| Compound | Symmetry | System | Method | Energy of formation [eV] |
|---|---|---|---|---|
| Fe5Al4Si | P4/mmm | neutral missing iron atom, Fe-rich regime | ML-r2SCAN meta-GGA | 0.55 |